Estimated by a model fitted to DFT

At the surrogate r²SCAN+rVV10 level, Cmmm Ta5B6(010) on P-3m1 Ni2In3(10-10) shows an interfacial work of separation of 3.4 J/m2.
At the surrogate r²SCAN+rVV10 level, C15 YRh₂(100) on a cubic LaRh₂(100) substrate shows an interfacial work of separation of 4.3 J/m2.